Approximate values from a learned model for real and hypothetical materials:

monoclinic Cs₂SrBiH (P2₁/m) by ML-r2SCAN+SOC => conduction spin splitting coefficient α 0.000 eV Å